These calculated values have been blurred a little, so none is exact

* SiC in P63mc, selenium hopping via vacancies, 4H, on Si's site, paired with a vacancy of Si, charge -2: approximate r2SCAN diffusion barrier (within the (0 0 1) plane) 4.81 eV
* wurtzite GaN, Ca on Ga's site next to interstitial Li: approximate HSE06 ε(+1/0) measured down from the conduction band edge 3.17 eV